ML estimates for materials that may not exist (not simulated directly)

With ML-HSE06+SOC, we obtain for In0.25Al0.75N/Mg0.125Cd0.125Zn0.75O on GaN(10−10) (remark: this method failed a lab check) a valence band lineup (In0.25Al0.75N measured from Mg0.125Cd0.125Zn0.75O) of -0.24 eV.
Calculations on ZnCdSe (Zn fraction 0.3125)/InAsP (P fraction 0.625), strained to InP (001) with ML-HSE06+SOC (remark: this method failed a lab check) yield a valence band lineup (Zn0.3125Cd0.6875Se measured from InAs0.375P0.625) of -0.56 eV.
With ML-HSE06+SOC, we obtain for MgSSe (Se fraction 0.625)/InP, strained to InP (001) (remark: this method failed a lab check) a valence band lineup (MgS0.375Se0.625 measured from InP) of -1.45 eV.
Calculations on AlSb/In0.75Al0.25As on GaSb(001) with ML-HSE06+SOC (remark: this method failed a lab check) yield a valence band lineup (AlSb measured from In0.75Al0.25As) of 0.25 eV.
With ML-HSE06+SOC, we obtain for CdTe/ZnCdTe (Zn fraction 0.4375), strained to CdS0.1875Te0.8125 (001) (remark: this method failed a lab check) a valence band lineup (CdTe measured from Zn0.4375Cd0.5625Te) of 0.02 eV.
Calculations on In0.625Ga0.375As/In0.125Ga0.875Sb on GaSb(001) with ML-HSE06+SOC (remark: this method failed a lab check) yield a valence band lineup (In0.625Ga0.375As measured from In0.125Ga0.875Sb) of -0.48 eV.
Calculations on InGaSb (In fraction 0.125)/In0.9375Al0.0625As0.5625Sb0.4375, strained to GaSb (001) with ML-HSE06+SOC (remark: this method failed a lab check) yield a valence band lineup (In0.125Ga0.875Sb measured from In0.9375Al0.0625As0.5625Sb0.4375) of 0.23 eV.
With ML-HSE06+SOC, we obtain for InP/In0.0625Al0.9375As0.375Sb0.625 on GaAs(001) (remark: this method failed a lab check) a valence band lineup (InP measured from In0.0625Al0.9375As0.375Sb0.625) of -0.75 eV.